Surrogate-model predictions

Formula & Case & Method & Pair binding energy (La_Hf(-1) + Hf_i(-1) → La_Hf–Hf_i(-2)) [eV] \\
\hline
m-HfO2 & La at a Hf site paired with a Hf interstitial & surrogate HSE06 & 0.3 \\